None of the values below was calculated or measured; each is a machine-learned estimate of what the named method would yield. Some random noise has been added.

For a system consisting of an Ag–Ca defect pair (Ag_i–Ca_Be) in wurtzite beryllia (P63mc, No. 186), the ML-predicted hybrid DFT (HSE06) association energy (isolated defects minus complex) for neutral pair from neutral constituents is 0.99 eV.
When Y substituting for Mo directly beside Ag on the Mo sublattice in single-layer MoSe<sub>2</sub> is treated with ML-predicted hybrid DFT (HSE06), the pair binding strength (energy by which the neutral pair lies below its separate neutral constituents) is 0.8 eV.
If you need the binding energy (positive if they attract) (between neutral defects) for N on O's site next to interstitial Co in ceria (CeO2) (Fm-3m), ML-predicted hybrid DFT (HSE06) gives 2.30 eV.
For Zr on Si's site next to interstitial Pt in 4H-SiC (P63mc), the binding energy (positive if they attract) (between neutral defects) at the ML-predicted hybrid DFT (HSE06) level of theory is about 1.2 eV.
The ML-predicted hybrid DFT (HSE06) prediction for the binding energy (neutral defects, > 0 is attractive) of a pair made of Ga-site Cu and O-site F (Cu_Ga–F_O) in beta-Ga2O3 is about 2.9 eV.
The binding energy (positive if they attract) (between neutral defects) that ML-predicted hybrid DFT (HSE06) assigns to the vacancy-Ru pair (v$_\text{S}$–Ru$_\text{i}$) in 2H-MoS$_{2}$ (P6$_{3}$/mmc, no. 194) is 1.44 eV.
System: Ag on Sn's site next to N on O's site in alpha-SnO (P4/nmm); functional: ML-predicted hybrid DFT (HSE06); pairing energy (neutral pair from neutral constituents, energy released on pairing): about -0.12 eV.
Applied to the vacancy-chromium pair (v(Si)–Cr(Si)) in sinoite (disilicon dinitride oxide), ML-predicted hybrid DFT (HSE06) gives the pair binding energy for neutral pair from neutral constituents (positive if bound) as 3.7 eV.
Density functional theory with ML-predicted hybrid DFT (HSE06) puts the pairing energy (energy released on pairing) for neutral pair from neutral constituents for an interstitial Co atom paired with an interstitial Zn atom (Coᵢ–Znᵢ) in zinc-blende gallium arsenide at about 1.55 eV.
Based on ML-predicted hybrid DFT (HSE06), the binding energy (positive if they attract) (between neutral defects) for a complex of a Si substitutional on W and a La substitutional on W (Si_W–La_W) in 2H-WSe2 (P6_3/mmc) is estimated at 0.84 eV.
For B on Ti's site next to interstitial C in anatase TiO2 (I41/amd), the ML-predicted hybrid DFT (HSE06) binding energy (positive if they attract) (between neutral defects) is 2.6 eV.
We consider Re on Mo's site next to interstitial Cl in 2H-MoS2 (P63/mmc), for which the ML-predicted hybrid DFT (HSE06) pairing energy (neutral pair from neutral constituents, positive = bound) is 0.8 eV.
The pairing energy (neutral pair from neutral constituents, positive = bound) that ML-predicted hybrid DFT (HSE06) assigns to a pair made of a substitutional N impurity at the O site and a substitutional Sn impurity at the Al site in theta-Al2O3 is 4.5 eV.
For the pairing energy (energy cost of separating the pair) for neutral pair from neutral constituents for a N-on-O substitution neighboring a Ta interstitial defect (N_O–Taᵢ) in cubic Y₂O₃, the ML-predicted hybrid DFT (HSE06) value is about 5.0 eV.
If ML-predicted hybrid DFT (HSE06) is used for the arsenic-sulfur pair (As$_{\mathrm{O}}$–S$_{\mathrm{i}}$) in rock-salt MgO, the resulting binding energy of the complex for neutral pair from neutral constituents (positive if bound) is 1.1 eV.
Note that the ML-predicted hybrid DFT (HSE06) association energy (positive = bound) for neutral pair from neutral constituents for the aluminum-antimony pair (Al_i–Sb_O) in θ-aluminium oxide (C2/m, No. 12) is 3.5 eV.
